Estimated by a model fitted to DFT

## bixbyite In2O3, complex of Mo in place of one In atom and an extra, interstitial Cl atom
surrogate HSE06 results
remark: shallow levels aren't counted
position of the +2/+1 level above the VBM: 2.48 eV

## hafnon (HfSiO4), Be_Hf-V_Si pair
ML-HSE06 results
remark: shallow levels aren't counted
transition level above valence band (-3/-6): 3.72 eV

## cubic BN, As at a site normally held by B adjacent to a single Ti atom replacing B
surrogate HSE06 results
remark: shallow levels aren't counted
transition level above valence band (+1/0): 3.79 eV

## α-Al2O3, F-on-O substitution and the Sn_Al substitutional defect on neighbouring sites
ML-estimated HSE06 results
remark: shallow levels aren't counted
ε(0/-2) above the valence band maximum: 7.22 eV

## wurtzite AlN (space group P63mc), nitrogen interstitial beside chlorine replacing a nitrogen atom
estimated HSE06 results
remark: shallow levels aren't counted
ε(-1/-2) referenced to the valence band edge: 5.52 eV

## hexagonal La2O3, C_La substitutional defect paired with O occupying one La site at nearest-neighbour distance
ML-estimated HSE06 results
remark: shallow levels aren't counted
transition level for -6/-8 relative to the VBM: 4.79 eV

## HfZrO4 (space group Pc), Li on Zr's site next to Sr on Hf's site, an ordered alloy
surrogate HSE06 results
remark: shallow levels aren't counted
-1/-3 level relative to the VBM: 1.68 eV

## zinc-blende GaAs (space group F-43m), 1NN complex of an extra Cr atom between lattice sites with the As monovacancy
surrogate HSE06 results
remark: shallow levels aren't counted
thermodynamic +1/0 level above the valence band: 0.63 eV

## diamond, As on C's site next to interstitial N
estimated HSE06 results
remark: shallow levels aren't counted
ε(+1/0) above the valence band maximum: 1.79 eV

## m-ZrO2, one Sc atom in place of a host Zr atom next to a single Cu atom replacing Zr
surrogate HSE06 results
remark: shallow levels aren't counted
location of ε(+1/0) above the valence band edge: 0.5 eV

## beta-Si3N4 (space group P63/m), La substituting for Si adjacent to Zr on the Si sublattice
estimated HSE06 results
remark: shallow levels aren't counted
transition level for +1/0 relative to the VBM: 0.66 eV

## α-GaN, Hf substituting for Ga paired with the C-on-Ga substitution at nearest-neighbour distance
ML-estimated HSE06 results
remark: shallow levels aren't counted
+2/+1 level relative to the VBM: 2.68 eV

## fluorite CaF2, Ge_Ca-Cl_i complex
ML-predicted HSE06 results
remark: shallow levels aren't counted
transition level above valence band (+2/+1): 2.61 eV

## β-Ga2O3 (space group C2/m), complex of magnesium substituting for gallium and interstitial copper
estimated HSE06 results
remark: shallow levels aren't counted
location of ε(+2/+1) above the valence band edge: 0.27 eV

## polar orthorhombic HfO2 (space group Pca21), extra H atom between lattice sites paired with the W_Hf substitutional defect at nearest-neighbour distance
ML-predicted HSE06 results
remark: shallow levels aren't counted
transition level above valence band (-2/-3): 5.18 eV

## MgO (space group Fm-3m), interstitial Li next to interstitial vanadium (V, which isn't a vacancy)
ML-HSE06 results
remark: shallow levels aren't counted
(+1/0) donor level above the valence band: 6.3 eV

## zinc-blende ZnS, 1NN complex of Hf on the Zn sublattice with an interstitial H atom
surrogate HSE06 results
remark: shallow levels aren't counted
transition level above valence band (+3/+1): 0.96 eV

## 4H-SiC (space group P63mc), Al substitutional on C next to a vanadium interstitial
ML-predicted HSE06 results
remark: shallow levels aren't counted
transition level above valence band (+1/0): 2.07 eV

## wurtzite BeO (space group P63mc), nearest-neighbor pair of Br in place of one O atom and a B atom occupying a Be site
surrogate HSE06 results
remark: shallow levels aren't counted
position of the 0/-2 level above the VBM: 7.63 eV

## diamond cubic Si (space group Fd-3m), interstitial Cl next to interstitial Cr
ML-HSE06 results
remark: shallow levels aren't counted
ε(+2/+1) − E_V: 0.28 eV

## diamond-cubic Ge (space group Fd-3m), complex of a vacancy on the Ge sublattice and Cl on the Ge sublattice at nearest-neighbour separation
estimated HSE06 results
remark: shallow levels aren't counted
ε(0/-1) referenced to the valence band edge: 0.2 eV

## cubic Y2O3, nearest-neighbor pair of molybdenum in place of one yttrium atom and lithium in place of one yttrium atom
ML-estimated HSE06 results
remark: shallow levels aren't counted
transition level above valence band (-1/-2): 4.53 eV

## tetragonal SrTiO3, P occupying one Ti site and Al at a site normally held by Ti on neighbouring sites
estimated HSE06 results
remark: shallow levels aren't counted
thermodynamic charge transition level (+2/0) from the valence band: 0.41 eV

## rutile GeO2, In at a site normally held by Ge and one Li atom in place of a host Ge atom side by side
surrogate HSE06 results
remark: shallow levels aren't counted
transition level for -3/-4 relative to the VBM: 2.42 eV